* tetragonal Mg9 V2 Zn1 (space group P4/mmm, #123): ML-DFT-r2SCAN elastic stiffness C11 78 GPa
* hexagonal Er6 O37 Os6 Ru6 (space group P63mc, #186): ML-DFT-r2SCAN elastic stiffness C11 274 GPa
* monoclinic Ag2 Co1 Y4 (space group C2/m, #12): ML-DFT-r2SCAN elastic stiffness C11 82 GPa
* trigonal Ba3 Ga2 Hf1 O8 (space group P-3m1, #164): ML-DFT-r2SCAN elastic stiffness C11 189 GPa
* cubic Ca1 Mg1 Y1 Zn1 (space group F-43m, #216): ML-DFT-r2SCAN elastic stiffness C11 60 GPa
* ZnCu4Ni3Pd6Pt2 (space group Cm): ML-DFT-r2SCAN elastic stiffness C11 265 GPa
* Nb4Co3Cu12PtRh2 (space group C2/m): ML-DFT-r2SCAN elastic stiffness C11 305 GPa
* trigonal Cu2 Ga2 Sc1 Sr1 (space group P-3m1, #164): ML-DFT-r2SCAN elastic stiffness C11 159 GPa
* tetragonal Ba1 Pu4 Sc4 (space group I4/m, #87): ML-DFT-r2SCAN elastic stiffness C11 62 GPa
* trigonal Bi2 O6 Ra1 (space group P-31m, #162): ML-DFT-r2SCAN elastic stiffness C11 158 GPa
* orthorhombic N1 S1 Sc4 Te2 (space group Fmm2, #42): ML-DFT-r2SCAN elastic stiffness C11 161 GPa
* tetragonal Cd1 O4 Sr1 Zn2 (space group I-42m, #121): ML-DFT-r2SCAN elastic stiffness C11 159 GPa
* tetragonal La3 Pt2 Ta3 Zn2 (space group I4/mmm, #139): ML-DFT-r2SCAN elastic stiffness C11 145 GPa
* orthorhombic S3 Y1 (space group Cmcm, #63): ML-r2SCAN+rVV10 elastic stiffness C11 141 GPa
* orthorhombic Au17 Ba21 Ca1 Ge28 In3 (space group Amm2, #38): ML-DFT-r2SCAN elastic stiffness C11 84 GPa
* Ga3Fe6Co8Ni29 (space group R-3): ML-DFT-r2SCAN elastic stiffness C11 359 GPa
* triclinic Bi1 P2 Se6 Tl1 (space group P-1, #2): ML-r2SCAN+rVV10 elastic stiffness C11 42 GPa
* monoclinic Au1 Sb2 (space group C2/c, #15): ML-DFT-r2SCAN elastic stiffness C11 100 GPa
* triclinic O24 P6 Sn5 Ta1 (space group P1, #1): ML-r2SCAN+U elastic stiffness C11 88 GPa
* triclinic C26H34Ag2P10O6 (space group P-1, #2): ML-r2SCAN+rVV10 elastic stiffness C11 24 GPa
* orthorhombic Cu1 La2 Si3 (space group Fmmm, #69): ML-DFT-r2SCAN elastic stiffness C11 192 GPa
* BiCu2VO6 (space group P-1): ML-DFT-r2SCAN elastic stiffness C11 141 GPa
* monoclinic O3 S1 Sr1 (space group P21/m, #11): ML-DFT-r2SCAN elastic stiffness C11 117 GPa
* monoclinic Mn1 O8 P2 Sc1 (space group P21/m, #11): ML-r2SCAN+U elastic stiffness C11 112 GPa
* tetragonal Mn1 Ni1 S2 (space group P-4m2, #115): ML-r2SCAN+rVV10 elastic stiffness C11 102 GPa
* trigonal Al1 Sc1 Sn3 Sr3 (space group P-31m, #162): ML-DFT-r2SCAN elastic stiffness C11 74 GPa
* tetragonal Ca2 Rh1 Si3 Zn4 (space group P-4m2, #115): ML-DFT-r2SCAN elastic stiffness C11 139 GPa
* hexagonal Li3 Mg2 Sn4 (space group P63/mmc, #194): ML-DFT-r2SCAN elastic stiffness C11 80 GPa
* Cs6Mn2S5 (space group C2/m): ML-r2SCAN+U+rVV10 elastic stiffness C11 35 GPa
* triclinic F10 Mo1 S1 Sr1 (space group P1, #1): ML-r2SCAN+U+rVV10 elastic stiffness C11 39 GPa
* orthorhombic B4 Co2 La2 Rh3 (space group Fmmm, #69): ML-DFT-r2SCAN elastic stiffness C11 347 GPa
* trigonal Co1 I2 O9 (space group P-3c1, #165): ML-r2SCAN+U and HSE06 elastic stiffness C11 121 GPa